Hf4SrSe8 in R-3m, #166 was studied in ML-r2SCAN, quasi-harmonic to first order, where its average linear CTE at 300 K (r2SCAN) equals 13.2 10⁻⁶/K.

P63mc PbI2(0001) on Pm-3m CsCl(110) was studied in ML-r2SCAN+rVV10 with HSE06 band edges, where its valence band offset Ev(PbI2) − Ev(CsCl) equals 0.21 eV.

Within ML-r2SCAN, indium in cobalt at 600 K is found to have a Gibbs free energy of grain boundary segregation of -0.68 eV.

Within ML-r2SCAN, C16H11N3O2 in P-1, #2 is found to have an effective mass of electrons of 6.7 m_0.

Within ML-r2SCAN, Mn as a dilute alloying solute in iron in P63/mmc, #194 is found to have a heat of solution ΔH_sol from the pure element of 0.17 eV.

Ni6Cu15In4Mg3La38 in Immm, #71 was studied in ML-r2SCAN, where its electron-phonon resistivity at 300 K equals 265 μΩ-cm.

ZrSr4O6(11-20) surface in R-3c, #167 (from the bulk band edges) was studied in ML-HSE06, where its valence band maximum below the vacuum level equals 4.81 eV.

Within ML-r2SCAN, ZnTi4C2(021) surface in Cmcm, #63 is found to have a surface energy per unit area of 2.34 J/m^2.

non-crystalline SiMgScON (30 at.% Si, 4.5 at.% Mg, 3 at.% Sc, 49.4 at.% O and 13.1 at.% N) was studied in an ML model of a learned potential, where its ρ equals 2.59 g/cm³.

Within ML-r2SCAN+rVV10, non-crystalline lanthanum niobium zinc aluminum oxide (Nb/(La+Nb+Zn+Al) = 0.28, Zn/(La+Nb+Zn+Al) = 0.17, Al/(La+Nb+Zn+Al) = 0.16) (remark: a learned potential made the glass) is found to have a ρ of 5.40 g/cm³.

Within ML-r2SCAN, V_N^0 in Hf3Zr4N in R-3m, #166 (N-rich) is found to have a formation energy E_f of 4.03 eV.

In2Tb4K5Si4O16F7 in I-4, #82 was studied in ML-r2SCAN, where its compression modulus equals 110 GPa.